Estimated by a model fitted to DFT

Task: estimate the ML-estimated r2SCAN+rVV10 result for a Bi4Si3O12(110)/t-HfO2(100) stack.
Answer: work of separation 1.4 J m-2

Q: What does ML-estimated r2SCAN+rVV10 give for an InTe(100)/GeS(100) stack (remark: this method failed a lab check: work of separation)?
A: The work of separation is 0.4 J m-2.

Q: What does ML-estimated r2SCAN+rVV10 give for the GeO2(110) (rutile type)/Pb(111) interface (remark: this method failed a lab check: a work of adhesion's change between two substrates)?
A: The work of separation is 0.7 J m-2.

Q: What does ML-estimated r2SCAN+rVV10 give for an YPO4(110)/ScVO4(110) stack?
A: The work of separation is 1.6 J m-2.

Task: estimate the ML-estimated r2SCAN+rVV10 result for I-42m Cu2CdGeTe4(001) on F-43m GaN(100).
Answer: work of separation 1.7 J m-2

Q: What does ML-estimated r2SCAN+rVV10 give for P42/mnm V8N(100) on P4/nmm BiOBr(001) (remark: this method failed a lab check: work of separation)?
A: The work of separation is 1.4 J m-2.

Task: estimate the ML-estimated r2SCAN+rVV10 result for Cmcm Pd3Te2(021) on P-3m1 CaZn2P2(0001) (remark: this method failed a lab check: work of separation).
Answer: work of separation 1.2 J m-2

Task: estimate the ML-estimated r2SCAN+rVV10 result for an Ir4Si5(100)/CoSn2(100) stack.
Answer: work of separation 2.1 J m-2

Task: estimate the ML-estimated r2SCAN+rVV10 result for Pm-3m LaPb3(111) on Fd-3m PrMg2(111).
Answer: work of separation 1.6 J m-2

Q: What does ML-estimated r2SCAN+rVV10 give for a HgIn(11-20)/Ti2InN(10-10) stack?
A: The work of separation is 1.4 J m-2.

Task: estimate the ML-estimated r2SCAN+rVV10 result for a cubic TaN(100)/BaO2(001) stack (remark: this method failed a lab check: work of separation).
Answer: work of separation 1.8 J m-2

Task: estimate the ML-estimated r2SCAN+rVV10 result for an Y3TaO7(010)/cubic ZrO2(110) stack.
Answer: work of separation 1.3 J m-2

Q: What does ML-estimated r2SCAN+rVV10 give for I-42d CdSnAs2(101) on P42/mnm TiO2(100)?
A: The work of separation is 0.3 J m-2.

Task: estimate the ML-estimated r2SCAN+rVV10 result for a TaRu(110)/LaCd(110) stack.
Answer: work of separation 2.8 J m-2

Task: estimate the ML-estimated r2SCAN+rVV10 result for an AlF3(10-11)/TeO3(0001) stack.
Answer: work of separation 1.4 J m-2

Q: What does ML-estimated r2SCAN+rVV10 give for a NbTe4(110)/LaCuO3(10-14) stack?
A: The work of separation is 0.6 J m-2.